Surrogate-model predictions for known or invented materials:

With ML-r2SCAN+rVV10 with HSE06 band edges, we obtain for monolayer MoSe₂ supported on HfN(100) (remark: this method failed a lab check) an n-type SBH of 0.45 eV. With ML-r2SCAN+rVV10 with HSE06 band edges, we obtain for monolayer ZrS₂ supported on CoSi₂(110) (remark: this method failed a lab check) an n-type SBH of 0.43 eV. Calculations on monolayer PdS₂ supported on CoSi₂(111) with ML-r2SCAN+rVV10 with HSE06 band edges (remark: this method failed a lab check) yield an n-type SBH of 0.76 eV. Calculations on monolayer WSi₂N₄ supported on Au(100) with ML-r2SCAN+rVV10 with HSE06 band edges (remark: this method failed a lab check) yield an n-type SBH of 1.48 eV. Calculations on monolayer MoS₂ supported on Ta(110) with ML-r2SCAN+rVV10 with HSE06 band edges (remark: this method failed a lab check) yield an n-type SBH of 0.88 eV. Calculations on monolayer ZrS₃ supported on Bi(0001) with ML-r2SCAN+rVV10 with HSE06 band edges (remark: this method failed a lab check) yield an n-type SBH of 0.10 eV. With ML-r2SCAN+rVV10 with HSE06 band edges, we obtain for monolayer SnO supported on Fe(100) (remark: this method failed a lab check) an n-type SBH of 1.83 eV. With ML-r2SCAN+rVV10 with HSE06 band edges, we obtain for monolayer ZrSe₂ supported on Nb(110) (remark: this method failed a lab check) an n-type SBH of 0.35 eV. With ML-r2SCAN+rVV10 with HSE06 band edges, we obtain for monolayer arsenene supported on ZrSiS (remark: this method failed a lab check) an n-type SBH of 1.26 eV. With ML-r2SCAN+rVV10 with HSE06 band edges, we obtain for monolayer SnS supported on As(0001) (remark: this method failed a lab check) an n-type SBH of 1.24 eV. With ML-r2SCAN+rVV10 with HSE06 band edges, we obtain for monolayer HfSe₂ supported on Ta₂Se (remark: this method failed a lab check) an n-type SBH of 0.18 eV. With ML-r2SCAN+rVV10 with HSE06 band edges, we obtain for monolayer PtSe2 on HfTe2 (remark: this method failed a lab check) an n-type SBH of 0.80 eV.